Learned estimates of DFT results (not simulated directly)

Calculations on InAlAs₂(001) covered by ScGa with ML-r2SCAN with HSE06 band edges (remark: this method failed a lab check) yield an electron barrier of 0.30 eV.

Calculations on aluminum nitride (000-1) covered by molybdenum disilicide with ML-r2SCAN with HSE06 band edges (remark: this method failed a lab check) yield an electron barrier of 1.93 eV.

With ML-r2SCAN with HSE06 band edges, we obtain for AlGaN₂(000-1) covered by Zr₂Pd (remark: this method failed a lab check) an electron barrier of 1.30 eV.

Calculations on cadmium selenide (0001) covered by HfMo₂ with ML-r2SCAN with HSE06 band edges (remark: this method failed a lab check) yield an electron barrier of -0.49 eV.

Calculations on aluminum nitride (0001) covered by Mg₂Au with ML-r2SCAN with HSE06 band edges (remark: this method failed a lab check) yield an electron barrier of 2.52 eV.

With ML-r2SCAN with HSE06 band edges, we obtain for Cd₂SeTe(001) covered by VSn₂ (remark: this method failed a lab check) an electron barrier of 0.06 eV.

With ML-r2SCAN with HSE06 band edges, we obtain for zinc oxide (000-1) covered by pentavanadium trisilicide (remark: this method failed a lab check) an electron barrier of 0.04 eV.

Calculations on InGaAs₂(001) covered by tantalum hemicarbide with ML-r2SCAN with HSE06 band edges (remark: this method failed a lab check) yield an electron barrier of -0.15 eV.

Calculations on silicon(110) covered by V₃Sb, with Sb segregated at the interface with ML-r2SCAN with HSE06 band edges (remark: this method failed a lab check) yield an electron barrier of 0.31 eV.

Calculations on PdCoO2 on 4H-SiC(000-1) with ML-r2SCAN with HSE06 band edges (remark: this method failed a lab check) yield an electron barrier of 1.76 eV.

Calculations on germanium(110) covered by TiCr₂ with ML-r2SCAN with HSE06 band edges (remark: this method failed a lab check) yield an electron barrier of 0.52 eV.

With ML-r2SCAN with HSE06 band edges, we obtain for germanium(100) covered by TiPt₈ (remark: this method failed a lab check) an electron barrier of 0.64 eV.

Calculations on La2Ni3 on InGaP2(110) with ML-r2SCAN with HSE06 band edges (remark: this method failed a lab check) yield an electron barrier of 0.76 eV.

With ML-r2SCAN with HSE06 band edges, we obtain for 4H-SiC(0001) covered by zirconium monohydride (remark: this method failed a lab check) an electron barrier of 0.94 eV.

With ML-r2SCAN with HSE06 band edges, we obtain for ZrCu5 on SiGe(110) (remark: this method failed a lab check) an electron barrier of 0.53 eV.

Calculations on TiNi2Ga on ZnO(0001) with ML-r2SCAN with HSE06 band edges (remark: this method failed a lab check) yield an electron barrier of -0.83 eV.